At the ML-DFT (r2SCAN) level, a neutral O vacancy in La6CoO2 (space group P42/mnm) shows a total magnetic moment difference (cell with one vacancy minus perfect cell) of 0.007 μ_B.
According to ML-DFT (r2SCAN), NbVO₅ (space group P2₁/c) has an estimated smallest direct gap of 2.44 eV.